RbLuP2S6 (space group P-1)
functional: ML-r2SCAN+rVV10 shifted to the HSE06 gap
direct absorption at 589 nm: 0 per μm